two-layer AuTeCl was studied in ML-r2SCAN+rVV10 (remark: this method failed a lab check), where its W_sep equals 0.27 J/m². bilayer ClSe2 was studied in ML-r2SCAN+rVV10 (remark: this method failed a lab check), where its W_sep equals 0.25 J/m². Within ML-r2SCAN+rVV10, bilayer FeI2 (remark: this method failed a lab check) is found to have a W_sep of 0.22 J/m². Within ML-r2SCAN+rVV10, two-layer TaOF₃ (remark: this method failed a lab check) is found to have a W_sep of 0.39 J/m².